Task: estimate the ML-r²SCAN+rVV10 with HSE06 band edges result for a cubic CoAl(110) contact on orthorhombic LaAsTe(001) (remark: this method failed a lab check).
Answer: electron barrier height 0.05 eV

Task: estimate the ML-r²SCAN+rVV10 with HSE06 band edges result for a hexagonal C(0001) contact on hexagonal MoTe2(0001) (remark: this method failed a lab check).
Answer: electron barrier height 0.56 eV

Q: What does ML-r²SCAN+rVV10 with HSE06 band edges give for Cmcm LaRh(010) on Imma Ca3GeO(110) (remark: this method failed a lab check)?
A: The electron barrier height is 0.64 eV.

Task: estimate the ML-r²SCAN+rVV10 with HSE06 band edges result for I4/mmm Gd2BiO2(001) on Pbca ZnSb(100) (remark: this method failed a lab check; 4f levels left out).
Answer: electron barrier height 0.57 eV

Q: What does ML-r²SCAN+rVV10 with HSE06 band edges give for a hexagonal Ti(0001) contact on tetragonal HgCdTe2(100) [zincblende (110)] (remark: this method failed a lab check)?
A: The electron barrier height is -0.54 eV.

Q: What does ML-r²SCAN+rVV10 with HSE06 band edges give for a delafossite PtCoO2(0001) contact on trigonal Ge2As2Te5(0001) (remark: this method failed a lab check)?
A: The electron barrier height is 0.04 eV.

Task: estimate the ML-r²SCAN+rVV10 with HSE06 band edges result for a body-centered cubic Li(100) contact on cubic PbTe(100) (remark: this method failed a lab check).
Answer: electron barrier height -0.42 eV

Task: estimate the ML-r²SCAN+rVV10 with HSE06 band edges result for a cubic CoAl(100) contact on half-Heusler LiAlGe(110) (remark: this method failed a lab check).
Answer: electron barrier height 0.30 eV

Q: What does ML-r²SCAN+rVV10 with HSE06 band edges give for a tetragonal FePt(100) contact on rhombohedral Bi2Se3(0001) (remark: this method failed a lab check)?
A: The electron barrier height is -0.67 eV.

Q: What does ML-r²SCAN+rVV10 with HSE06 band edges give for a hexagonal Tm(0001) contact on cubic Rb2Se(110) (remark: this method failed a lab check; 4f levels left out)?
A: The electron barrier height is 0.04 eV.

Q: What does ML-r²SCAN+rVV10 with HSE06 band edges give for a trigonal HfTe2(0001) contact on orthorhombic CdP2(100) (remark: this method failed a lab check)?
A: The electron barrier height is 1.81 eV.

Task: estimate the ML-r²SCAN+rVV10 with HSE06 band edges result for a hexagonal Hf(0001) contact on tetragonal Ba2TiSi2O8(100) (remark: this method failed a lab check).
Answer: electron barrier height 1.00 eV

Q: What does ML-r²SCAN+rVV10 with HSE06 band edges give for Im-3m Cs(110) on P-1 Ca2V2O7(100) (remark: this method failed a lab check)?
A: The electron barrier height is 0.53 eV.

Q: What does ML-r²SCAN+rVV10 with HSE06 band edges give for a cubic ScSb(100) contact on cubic BeS(100) (remark: this method failed a lab check)?
A: The electron barrier height is 1.93 eV.

Task: estimate the ML-r²SCAN+rVV10 with HSE06 band edges result for Fm-3m LaS(100) on F-43m HoAuSn(110) (remark: this method failed a lab check; 4f levels left out).
Answer: electron barrier height 0.23 eV

Q: What does ML-r²SCAN+rVV10 with HSE06 band edges give for a hexagonal NiAs(10-10) contact on orthorhombic Gd3NbO7(010) (remark: this method failed a lab check; 4f levels left out)?
A: The electron barrier height is 1.65 eV.

Q: What does ML-r²SCAN+rVV10 with HSE06 band edges give for Pm-3m VIr3(100) on Pnma YF3(010) (remark: this method failed a lab check)?
A: The electron barrier height is 3.67 eV.

Q: What does ML-r²SCAN+rVV10 with HSE06 band edges give for an orthorhombic FeAl3Si2(001) contact on tetragonal Ga2AsP(001) [zincblende (100)], coincidence cell 4 (remark: this method failed a lab check)?
A: The electron barrier height is 1.05 eV.

Q: What does ML-r²SCAN+rVV10 with HSE06 band edges give for a tetragonal NbAs(001) contact on zinc-blende BN(110) (remark: this method failed a lab check)?
A: The electron barrier height is 3.27 eV.

Q: What does ML-r²SCAN+rVV10 with HSE06 band edges give for a cubic Sc3InN(100) contact on tetragonal LiOH(001) (remark: this method failed a lab check)?
A: The electron barrier height is 0.93 eV.

Task: estimate the ML-r²SCAN+rVV10 with HSE06 band edges result for a fcc Cu(111) contact on cubic InSb(100) (remark: this method failed a lab check).
Answer: electron barrier height -0.03 eV

Q: What does ML-r²SCAN+rVV10 with HSE06 band edges give for P63/mmc MnAs(10-11) on Ia-3 Mg3P2(100) (remark: this method failed a lab check)?
A: The electron barrier height is 0.63 eV.

Task: estimate the ML-r²SCAN+rVV10 with HSE06 band edges result for an orthorhombic ZrTe5(021) contact on rhombohedral RbLaS2(10-14), coincidence cell 2 (remark: this method failed a lab check).
Answer: electron barrier height 2.08 eV

Task: estimate the ML-r²SCAN+rVV10 with HSE06 band edges result for a 3C-Ag(100) contact on cubic Rb2Te(111) (remark: this method failed a lab check).
Answer: electron barrier height 0.53 eV